Machine-learning estimates, not calculations

## Ca(001)/AlN(11−20)
ML-r²SCAN+rVV10 results
remark: this method failed its lab check
work of separation: 1.67 J/m²